Properties predicted by machine learning for known or invented materials

With ML-DFT-r2SCAN, we obtain for Al₂Bi₃La₃O₁₂ (Ia3̄d) an energy of cohesion of 5.71 eV/atom.

Calculations on Ca₂Y₂O₅ (Fdd2) with ML-DFT-r2SCAN yield an energy of cohesion of 6.45 eV/atom.

Calculations on BiRb₃F₇ (P2) with ML-DFT-r2SCAN yield an energy of cohesion of 3.65 eV/atom.

With ML-r²SCAN+rVV10, we obtain for Al2O2NCl5 (P-1) an energy of cohesion of 4.07 eV/atom.